Values estimated by a neural network for known or invented materials

Compound, Method, Remark, Result
KNbO3/SrGeO3 heterojunction (substrate: PrScO3(001)), an ML model of a dielectric-dependent hybrid with spin–orbit coupling, this method failed a lab check, conduction band offset (SrGeO3 relative to KNbO3) -0.65 eV
LaLuO3/LaInO3 heterojunction (substrate: BaSnO3(001)), an ML model of a dielectric-dependent hybrid with spin–orbit coupling, this method failed a lab check, conduction band offset (LaInO3 relative to LaLuO3) -2.00 eV
PbTiO3/CaSn0.5Ge0.5O3 heterojunction (substrate: Ba0.5Sr0.5TiO3(001)), an ML model of a dielectric-dependent hybrid with spin–orbit coupling, this method failed a lab check, conduction band offset (CaSn0.5Ge0.5O3 relative to PbTiO3) 0.30 eV
β-(Al0.375Ga0.625)2O3/β-(Al0.75Ga0.25)2O3 heterojunction (substrate: β-Ga2O3(−201)), an ML model of a dielectric-dependent hybrid with spin–orbit coupling, this method failed a lab check, conduction band offset (β-Al1.5Ga0.5O3 relative to β-Al0.75Ga1.25O3) 0.63 eV
β-(Al0.25Ga0.75)2O3/β-AlIn0.5Ga0.5O3 heterojunction (substrate: β-Ga2O3(−201)), an ML model of a dielectric-dependent hybrid with spin–orbit coupling, this method failed a lab check, conduction band offset (β-AlIn0.5Ga0.5O3 relative to β-Al0.5Ga1.5O3) -0.04 eV
PbHfO3/LaAl0.25Sc0.75O3 heterojunction (substrate: SrHfO3(001)), an ML model of a dielectric-dependent hybrid with spin–orbit coupling, this method failed a lab check, conduction band offset (LaAl0.25Sc0.75O3 relative to PbHfO3) 1.95 eV
β-(Al0.375Ga0.625)2O3/β-Al0.5In0.25Ga1.25O3 heterojunction (substrate: β-AlGaO3(001)), an ML model of a dielectric-dependent hybrid with spin–orbit coupling, this method failed a lab check, conduction band offset (β-Al0.5In0.25Ga1.25O3 relative to β-Al0.75Ga1.25O3) -0.55 eV
CaSnO3/KTa0.5Sb0.5O3 heterojunction (substrate: SrTiO3(001)), an ML model of a dielectric-dependent hybrid with spin–orbit coupling, this method failed a lab check, conduction band offset (KTa0.5Sb0.5O3 relative to CaSnO3) 0.40 eV